Machine-learning estimates, not calculations

Si(110) on Na3Sb(0001) by ML-predicted r2SCAN+rVV10 => interfacial work of separation 0.74 J m⁻²
ScGe2(021) on LaRh(010) by ML-predicted r2SCAN+rVV10 => interfacial work of separation 2.25 J m⁻²
Nd(0001) on TbTe(100) by ML-predicted r2SCAN+rVV10 => interfacial work of separation 1.45 J m⁻²
Sn(100) on CuS2(110) by ML-predicted r2SCAN+rVV10 => interfacial work of separation 0.88 J m⁻²
Au(111)/Mo-terminated Mo3Si(110) by ML-predicted r2SCAN+rVV10 (remark: this method has passed no lab check, and failed one on pairs that react) => interfacial work of separation 3.38 J m⁻²
YNi2(111) on CaCd2As2(10-11) by ML-predicted r2SCAN+rVV10 (remark: this method failed a lab check: work of separation) => interfacial work of separation 2.13 J m⁻²
Nb4AlC3(0001) on InAs(111)A by ML-predicted r2SCAN+rVV10 (remark: this method failed a lab check: work of separation) => interfacial work of separation 3.05 J m⁻²
PdTe(10-10) on W2B(001) by ML-predicted r2SCAN+rVV10 => interfacial work of separation 3.22 J m⁻²
HgIn(11-20) on HgCdO2(100) by ML-predicted r2SCAN+rVV10 (remark: this method failed a lab check: work of separation) => interfacial work of separation 0.88 J m⁻²
Cu3Au(111)/La2O3(0001) by ML-predicted r2SCAN+rVV10 (remark: this method failed a lab check: a work of adhesion's change between two substrates) => interfacial work of separation 0.89 J m⁻²
Al(100) on CaTi2O4(010) by ML-predicted r2SCAN+rVV10 => interfacial work of separation 2.19 J m⁻²
BiS2(110) on CdTe(110) by ML-predicted r2SCAN+rVV10 => interfacial work of separation 0.49 J m⁻²
Fm-3m Pt(111) on R-3m B6O(0001) by ML-predicted r2SCAN+rVV10 (remark: this method failed a lab check: work of separation) => interfacial work of separation 4.61 J m⁻²
Pb(111) on HfO2(001) (tetragonal zirconia structure) by ML-predicted r2SCAN+rVV10 (remark: this method failed a lab check: a work of adhesion's change between two substrates) => interfacial work of separation 0.45 J m⁻²
Ta2N(11-2-1) on Hf3Si2(100) by ML-predicted r2SCAN+rVV10 => interfacial work of separation 3.53 J m⁻²
CoAl(110) on NaCl(100) by ML-predicted r2SCAN+rVV10 (remark: this method failed a lab check: work of separation) => interfacial work of separation 0.25 J m⁻²
Cmcm HfSi2(010) on Fd-3m C(111) by ML-predicted r2SCAN+rVV10 (remark: this method failed a lab check: work of separation) => interfacial work of separation 5.04 J m⁻²
In(101) on Ba2ZnO3(001) by ML-predicted r2SCAN+rVV10 (remark: this method failed a lab check: work of separation) => interfacial work of separation 0.9 J m⁻²
SrF2(110) on Au2O3(010) by ML-predicted r2SCAN+rVV10 => interfacial work of separation 1.02 J m⁻²
Pm-3m Cu3Au(110) on F-43m BN(110) by ML-predicted r2SCAN+rVV10 (remark: this method failed a lab check: work of separation) => interfacial work of separation 1.72 J m⁻²
TiSi(110) on K2Se3(110) by ML-predicted r2SCAN+rVV10 (remark: this method failed a lab check: work of separation) => interfacial work of separation 1.48 J m⁻²
Ag2F(10-10) on HgCdO2(11-1) by ML-predicted r2SCAN+rVV10 (remark: this method failed a lab check: work of separation) => interfacial work of separation 0.97 J m⁻²
TiN(100) on BaBiO3(111) by ML-predicted r2SCAN+rVV10 (remark: this method failed a lab check: work of separation) => interfacial work of separation 2.8 J m⁻²
hexagonal NbN(10-10) on MnPt(001) by ML-predicted r2SCAN+rVV10 => interfacial work of separation 3.68 J m⁻²